Machine-learning estimates, not calculations

ML-predicted r2SCAN+rVV10 gives FeAl$_{3}$Si$_{2}$(110) (Pbcn)/VTc(110) (Pm-3m) a W$_{sep}$ of 3.83 J m⁻². ML-predicted r2SCAN+rVV10 gives Rh$_{2}$P(111) (Fm-3m)/NiSi(011) (Pnma) a W$_{sep}$ of 2.91 J m⁻². ML-predicted r2SCAN+rVV10 gives Li(110) on Ti-ended Ti3AlC2(0001) (312 MAX structure) (remark: this method has passed no lab check, and failed one on pairs that react) a W$_{sep}$ of 1.93 J m⁻². ML-predicted r2SCAN+rVV10 gives SrPd$_{2}$(110) (Fd-3m)/ZnO(11-20) (P6$_{3}$mc) (remark: this method failed a lab check: work of separation) a W$_{sep}$ of 1.72 J m⁻². ML-predicted r2SCAN+rVV10 gives Cu$_{2}$ZnGeSe$_{4}$(101) (I-42m)/LiBr(100) (Fm-3m) a W$_{sep}$ of 0.2 J m⁻². ML-predicted r2SCAN+rVV10 predicts that Fm-3m Ir2P(111) on Fm-3m HoAs(100) has a W$_{sep}$ of 2.4 J m⁻². ML-predicted r2SCAN+rVV10 predicts that I4/mcm TiSb2(110) on I4/mmm TiAl3(101) has a W$_{sep}$ of 2.37 J m⁻². ML-predicted r2SCAN+rVV10 gives Fm-3m HgF2(100) on Pnnm RuAs2(101) a W$_{sep}$ of 2.1 J m⁻².